{"compound": "CdIn2GeN4", "space_group": "I-42m", "method": "ML-r²SCAN+rVV10 and r²SCAN", "maximum energy harvesting figure of merit [GPa]": 4.2}
{"compound": "KTaO2(TeO3)", "space_group": "P212121", "method": "ML-r2SCAN", "maximum energy harvesting figure of merit [GPa]": 1.5}
{"compound": "AlVO2(TeO3)", "space_group": "P212121", "method": "ML-r2SCAN", "maximum energy harvesting figure of merit [GPa]": 1.5}
{"compound": "Au3NbSe4", "space_group": "P-43m", "method": "ML-r2SCAN", "maximum energy harvesting figure of merit [GPa]": 0.4}
{"compound": "CdGaPSe", "space_group": "R3m", "method": "ML-r2SCAN", "maximum energy harvesting figure of merit [GPa]": 0.2}
{"compound": "CaTi2PbO6", "space_group": "Amm2", "method": "ML-r2SCAN", "maximum energy harvesting figure of merit [GPa]": 14.5}
{"compound": "Ti2Li2AlSb", "space_group": "I-42d", "method": "ML-r2SCAN", "maximum energy harvesting figure of merit [GPa]": 0.7}
{"compound": "Ca2ZnMoO6", "space_group": "R3", "method": "ML-r2SCAN", "maximum energy harvesting figure of merit [GPa]": 18.9}
{"compound": "Ac3Ga3FeSe10", "space_group": "Pmm2", "method": "ML-r²SCAN and HSE06", "maximum energy harvesting figure of merit [GPa]": 1.0}
{"compound": "CaZn4Se4S", "space_group": "Imm2", "method": "ML-r2SCAN", "maximum energy harvesting figure of merit [GPa]": 0.8}
{"compound": "VN2S6", "space_group": "P1", "method": "ML-r²SCAN+rVV10 and HSE06", "maximum energy harvesting figure of merit [GPa]": 1.1}
{"compound": "N24H20BCs", "space_group": "I-42m", "method": "ML-r²SCAN+rVV10 and r²SCAN", "maximum energy harvesting figure of merit [GPa]": 0.2}
{"compound": "Mn2GaPN4", "space_group": "Pmn21", "method": "ML-r2SCAN", "maximum energy harvesting figure of merit [GPa]": 5.8}
{"compound": "CrZrNbO6", "space_group": "P42nm", "method": "ML-r²SCAN+U and HSE06", "maximum energy harvesting figure of merit [GPa]": 1.4}
{"compound": "CaLaMnHfO6", "space_group": "P1", "method": "ML-r²SCAN+U and HSE06", "maximum energy harvesting figure of merit [GPa]": 1.4}
{"compound": "CaLaAlMoO6", "space_group": "Pc", "method": "ML-r²SCAN+U and HSE06", "maximum energy harvesting figure of merit [GPa]": 0.4}
{"compound": "Sc12CoO20", "space_group": "I23", "method": "ML-r²SCAN+U and HSE06", "maximum energy harvesting figure of merit [GPa]": 0.8}
{"compound": "Hf2Mn3V3SnO18", "space_group": "Cc", "method": "ML-r²SCAN+U and HSE06", "maximum energy harvesting figure of merit [GPa]": 1.8}
{"compound": "KTbGeSe4", "space_group": "P21", "method": "ML-r²SCAN+rVV10 and r²SCAN", "maximum energy harvesting figure of merit [GPa]": 0.3}
{"compound": "Li4HfTe4", "space_group": "I-42m", "method": "ML-r²SCAN+rVV10 and r²SCAN", "maximum energy harvesting figure of merit [GPa]": 0.2}
{"compound": "GdB3O6", "space_group": "Pca21", "method": "ML-r2SCAN", "maximum energy harvesting figure of merit [GPa]": 6.1}
{"compound": "CdGaPS", "space_group": "R3m", "method": "ML-r2SCAN", "maximum energy harvesting figure of merit [GPa]": 0.2}
{"compound": "Y6Ta2AlO15", "space_group": "C2221", "method": "ML-r2SCAN", "maximum energy harvesting figure of merit [GPa]": 0.6}
{"compound": "Gd2AgCuO4", "space_group": "P-6m2", "method": "ML-r2SCAN", "maximum energy harvesting figure of merit [GPa]": 0.0}
{"compound": "ZnSnAsP", "space_group": "I212121", "method": "ML-r2SCAN", "maximum energy harvesting figure of merit [GPa]": 0.0}
{"compound": "K2WO3(SeO3)", "space_group": "P213", "method": "ML-r2SCAN", "maximum energy harvesting figure of merit [GPa]": 1.2}
{"compound": "Ca3Rh3NbTh2O14", "space_group": "P321", "method": "ML-r2SCAN", "maximum energy harvesting figure of merit [GPa]": 3.1}
{"compound": "ordered Hg0.25Cd0.75Te", "space_group": "P-43m", "method": "ML-r²SCAN+rVV10 and r²SCAN", "maximum energy harvesting figure of merit [GPa]": 0.1}
{"compound": "Bi2CuTiO6", "space_group": "C2", "method": "ML-r²SCAN+U and HSE06", "maximum energy harvesting figure of merit [GPa]": 26.6}
{"compound": "Zn2InNbN4", "space_group": "R3", "method": "ML-r2SCAN", "maximum energy harvesting figure of merit [GPa]": 3.5}
{"compound": "Cd(IO3)2", "space_group": "P21", "method": "ML-r2SCAN", "maximum energy harvesting figure of merit [GPa]": 3.2}
{"compound": "Tb2HfCu6S8", "space_group": "I-4", "method": "ML-r2SCAN", "maximum energy harvesting figure of merit [GPa]": 0.4}